Q: What does ML-r2SCAN give for Bi5 Cr1 Ge4 [C2/m, monoclinic]?
A: The Q_LSP (−ε′/ε″) at 633 nm is 0.21.

Task: estimate the ML-r2SCAN result for B2 Ba1 La1 Mg8 [P6/mmm, hexagonal].
Answer: T_lum (film thickness 10 nm) 27.5 %

Q: What does ML-r2SCAN give for Ge8 Mn3 W1 Y1 [C2/m, monoclinic]?
A: The ω_p,min is 1.64 eV.

Task: estimate the ML-HSE06 result for La10O4(RhO3)3(RhO4) [P1].
Answer: mean atomic volume 16.0 Å³ per atom